compound, method, remark, mass density [g/cm³]
"amorphous germanium-tellurium-sulfur (28 at.% Ge, 37 at.% Te and 35 at.% S)", ML-r²SCAN+rVV10, a learned potential made the glass, 4.21
amorphous La25.8Mg11.3Si8.2O31.2N23.5, ML-r²SCAN+rVV10, a learned potential made the glass, 5.31
amorphous Al20.6Zr10.7Si5.5O63.2, ML-r²SCAN+rVV10, a learned potential made the glass, 3.80
amorphous B24.6P7.3Ca6.5O61.6, ML-r²SCAN+rVV10, a learned potential made the glass, 2.37
amorphous Ni48W26Si26, ML-r²SCAN, a learned potential made the glass, 11.28
amorphous Ga19.8Sn9.9Ca7.5In2.4O60.5, ML-r²SCAN+rVV10, a learned potential made the glass, 5.34
"nickel-hafnium-aluminum glass (58 at.% Ni, 26 at.% Hf and 16 at.% Al)", ML-r²SCAN, a learned potential made the glass, 10.20
"amorphous gallium-tellurium-sulfur (27 at.% Ga, 38 at.% Te and 35 at.% S)", ML-r²SCAN+rVV10, a learned potential made the glass, 4.52
amorphous Al16.1Si11.4P5.9Li3.3O63.3, ML-r²SCAN+rVV10, a learned potential made the glass, 2.52
amorphous Ge24.2Si7.4Al2O66.3, ML-r²SCAN+rVV10, a learned potential made the glass, 3.28
amorphous Ga49Sn37In14 oxide, ML-r²SCAN+rVV10, a learned potential made the glass, 6.11
amorphous B81Si19 oxynitride with 15% N, ML-r²SCAN+rVV10, a learned potential made the glass, 2.05
"iron-nickel-boron glass (61 at.% Fe, 15 at.% Ni and 24 at.% B)", ML-r²SCAN, a learned potential made the glass, 7.46
amorphous Zr20.6Si10.2La3O66.2, ML-r²SCAN+rVV10, a learned potential made the glass, 4.66
"amorphous germanium-arsenic-selenium (21 at.% Ge, 20 at.% As and 59 at.% Se)", ML-r²SCAN+rVV10, a learned potential made the glass, 4.26
amorphous B-doped SiO2 (4 cation % B), ML-r²SCAN+rVV10, a learned potential made the glass, 2.19
amorphous (Zr0.43Ti0.29Hf0.28)O2, ML-r²SCAN+rVV10, a learned potential made the glass, 6.23
amorphous hafnium-germanium (27 at.% Hf and 73 at.% Ge), ML-r²SCAN+rVV10, a learned potential made the glass, 8.65
amorphous Ta58La31Ge11 oxide, ML-r²SCAN+rVV10, a learned potential made the glass, 7.07
"iron-cobalt-phosphorus glass (65 at.% Fe, 16 at.% Co and 19 at.% P)", ML-r²SCAN, a learned potential made the glass, 7.35
"nickel-iron-zirconium glass (57 at.% Ni, 29 at.% Fe and 14 at.% Zr)", ML-r²SCAN, a learned potential made the glass, 8.24
amorphous Ta20.6Sc11.1O68.3, ML-r²SCAN+rVV10, a learned potential made the glass, 6.80
"amorphous zinc-germanium-silicon-tellurium (15 at.% Zn, 17 at.% Ge, 19 at.% Si and 49 at.% Te)", ML-r²SCAN+rVV10, a learned potential made the glass, 4.88
amorphous Si56Ni34Cu10 oxide, ML-r²SCAN+rVV10, a learned potential made the glass, 3.18